Rough figures, taken from calculations and perturbed at random

Formula & Symmetry & System & Functional & Remark & Result \\
\hline
SiGe, ordered as zinc blende (the real alloy is random) & - & complex of Ga replacing a Si atom and an O atom at an interstitial site & approximate HSE06 & - & energy gain upon Ga_Si(-1) + O_i(0) → Ga_Si–O_i(-1) 0.11 eV \\
hexagonal La2O3 & - & empty O lattice site next to Sr occupying one La site & approximate HSE06 & - & binding energy (positive if they attract) (Fermi level at the conduction band's bottom) -0.37 eV \\
rhombohedral LaAlO3 & - & F_O-H_i complex & approximate HSE06 & - & binding energy associated with F_O(+1) + H_i(+1) → F_O–H_i(+2) -0.46 eV \\
α-quartz SiO2 & - & complex of B replacing a Si atom and a Mg_Si substitution & approximate HSE06 & the host may rearrange around Mg_Si(0) & binding energy in the neutral charge state 2.95 eV \\
BN & F-43m & S in place of one N atom beside C in place of one N atom & approximate HSE06 & - & binding energy in the neutral charge state 5.83 eV \\
bixbyite Sc2O3 & - & nearest-neighbor pair of an Al_Sc substitution and aluminum on the scandium site & approximate HSE06 & - & neutral complex dissociation energy -0.26 eV \\
2H-WSe2 & P63/mmc & N substituting for Se paired with Nb at a W site & approximate HSE06 & - & pair binding energy (N_Se(-1) + Nb_W(-1) → N_Se–Nb_W(-2)) -0.53 eV \\
rock-salt MgO & - & vacant O site beside a Ti_Mg substitution & approximate HSE06 & - & binding energy (positive if they attract) (Ti_Mg(+1) + v_O(+1) → Ti_Mg–v_O(+2)) -0.67 eV \\